Task: estimate the ML-DFT (r2SCAN) result for Mg in Ti at 800 K.
Answer: grain-boundary segregation free energy ΔG_seg -0.17 eV

Task: estimate the ML model of the study of a defect (r2SCAN, against HSE06's band edges) result for a Li_i center in Be2GeSiAs4 (Pc) (remark: further charges may be stable).
Answer: ΔEf of the defect at midgap under optimal growth conditions for its formation 0.97 eV

Task: estimate the ML-hybrid DFT (HSE06) result for Tm on Ca's site in CaBi2O4 (C2/c) (remark: further charges may be stable; 4f levels left out).
Answer: (+1/0) thermodynamic transition level above the valence band edge 3.47 eV

Task: estimate the ML-DFT (r2SCAN) result for Sn12Ge4IF31 (P1).
Answer: electron effective mass m* 1.68 m0

Q: What does ML-hybrid DFT (HSE06) give for Ca3GeO (Imma)?
A: The clamped-ion dielectric permittivity ε(∞) is 12.3.

Task: estimate the ML-DFT (r2SCAN) result for a film of ScP on Ge (110).
Answer: areal energy density of the interface 0.78 J/m²

Q: What does ML-r2SCAN+rVV10 give for CuYTl2S3 (P6_3/mmc)?
A: The G is 23.6 GPa.

Q: What does ML-DFT (r2SCAN) give for W3Sc on amorphous HfO2 with 2 O/nm² between them (remark: a learned potential made the glass; this method failed a lab check)?
A: The gate electrode EWF is 3.64 eV.

Task: estimate the ML-DFT (r2SCAN) result for the (1 1 0) surface of B2O3 (Pbcn).
Answer: specific surface energy 0.71 J/m²

Q: What does ML-DFT (r2SCAN) give for ZnPtSc2 (P4/mmm)?
A: The plasma energy ħω_p is 4.98 eV.

Q: What does ML-DFT (r2SCAN) give for the interface between AlNi and a-SiO2 (remark: a learned potential made the glass; this method failed a lab check)?
A: The gate electrode EWF is 4.12 eV.

Q: What does ML-r2SCAN+rVV10 with HSE06 band edges give for 4H SiC(0001)A on P-3m1 Ge2Sb2Te5(0001)?
A: The valence band discontinuity ΔEv (positive if higher in SiC) is -1.51 eV.

Task: estimate the ML-r2SCAN+rVV10 result for the Ag (100)/α-In2Se3 monolayer (tetrahedral In down) contact.
Answer: Wad (unrelaxed) 0.56 J/m²

Task: estimate the ML-DFT (r2SCAN) result for the (1 1 2) surface of GaPt4Fe3 (P4/mmm).
Answer: specific surface energy 1.70 J/m²

Q: What does ML-r2SCAN+rVV10 give for the (0001) surface of TiZnSb2 (R3m)?
A: The specific surface energy is 0.63 J/m².

Q: What does ML-DFT (r2SCAN) give for the (11-20) surface of AlCo3Ni2 (P-3m1)?
A: The E_vac − EF is 4.89 eV.

Task: estimate the ML-r2SCAN+rVV10 result for 49.3Ta2O5-50.7ZrO2 glass (mol%) (remark: a learned potential made the glass).
Answer: Young's modulus E 104 GPa

Q: What does ML-DFT (r2SCAN) give for Li5TaO5 (C2/m)?
A: The clamped-ion dielectric permittivity ε(∞) is 3.45.

Q: What does ML-DFT (r2SCAN) give for Mn in Ti at 750 K?
A: The grain-boundary segregation free energy ΔG_seg is -0.17 eV.

Q: What does ML-DFT (r2SCAN) give for Co2WB4 (Immm)?
A: The enthalpy of formation is -0.27 eV atom⁻¹.

Q: What does ML-DFT (r2SCAN) give for the (1 0 1) surface of VErO4 (I4_1/a)?
A: The specific surface energy is 1.21 J/m².

Task: estimate the ML-r2SCAN and HSE06 result for MgN (P4_1).
Answer: clamped-ion dielectric permittivity ε(∞) 4.56

Q: What does ML-hybrid DFT (HSE06) give for the (11-1) surface of GaSe2 (P-1) (from the bulk band edges)?
A: The ionisation energy is 5.87 eV.

Q: What does ML-r2SCAN with HSE06's shift give for Al0.88Si0.12O0.914N0.43 glass (remark: a learned potential made the glass; this method failed a lab check)?
A: The predicted E_Tauc is 4.75 eV.